Learned estimates of DFT results for materials that may not exist.

Si$_{0.36}$Te$_{0.34}$La$_{0.3}$O$_{1.85}$ glass | ML-r²SCAN (remark: a learned potential made the glass) | static relative permittivity 13.7
Te$_{0.7}$Sn$_{0.26}$Ge$_{0.04}$ glass | ML-r²SCAN (remark: a learned potential made the glass) | static relative permittivity 40.5
Zn$_{0.71}$P$_{0.18}$Ti$_{0.11}$O$_{1.38}$ glass | ML-r²SCAN (remark: a learned potential made the glass) | static relative permittivity 12.0
Al$_{0.37}$Mg$_{0.36}$Ti$_{0.22}$Hf$_{0.05}$O$_{1.45}$ glass | ML-r²SCAN (remark: a learned potential made the glass) | static relative permittivity 12.9
Se$_{0.43}$S$_{0.27}$Ga$_{0.17}$Ge$_{0.13}$ glass | ML-r²SCAN (remark: a learned potential made the glass) | static relative permittivity 9.3
silicon aluminum zirconium boron oxynitride glass (Si$_{0.62}$Al$_{0.17}$Zr$_{0.12}$B$_{0.09}$O$_{1.096}$N$_{0.516}$) | ML-r²SCAN (remark: a learned potential made the glass) | static relative permittivity 7.38
Ge$_{0.61}$Te$_{0.16}$S$_{0.16}$Sb$_{0.07}$ glass | ML-r²SCAN (remark: a learned potential made the glass) | static relative permittivity 26.0
bismuth phosphorus oxynitride glass (Bi$_{0.85}$P$_{0.15}$O$_{0.66}$N$_{0.66}$) | ML-r²SCAN (remark: a learned potential made the glass) | static relative permittivity 27.7